Calculated results with some random noise added

## wurtzite GaN, Si occupying one Ga site paired with the F-on-N substitution at nearest-neighbour distance
approximate HSE06 results
E_B (neutral): -0.24 eV

## 4H-SiC [P63mc], Ga-on-Si substitution next to one Si atom in place of a host C atom
approximate HSE06 results
remark: Ga_Si–Si_C(+1) can rearrange into a lower defect; Ga_Si–Si_C can rearrange into a lower defect
energy released by the reaction Ga_Si(0) + Si_C(+1) → Ga_Si–Si_C(+1): 1.32 eV

## monoclinic HfO2, In on Hf's site next to a vacancy of O
approximate HSE06 results
complex binding energy, In_Hf(-1) + v_O(0) → In_Hf–v_O(-1): 2.18 eV

## α-Al2O3, Mg on Al's site
approximate HSE06 results
transition level for +1/0 relative to the VBM: 0.68 eV

## monoclinic ZrO2 [P21/c], Ga_Zr-Ge_Zr pair
approximate HSE06 results
ε(0/-1) referenced to the valence band edge: 1.51 eV

## HfZrO4 [Pc], H interstitial beside Ta replacing a Hf atom, an ordered alloy
approximate HSE06 results
stabilization energy of the pair in Ta_Hf(-1) + H_i(-1) → Ta_Hf–H_i(-2): 0.04 eV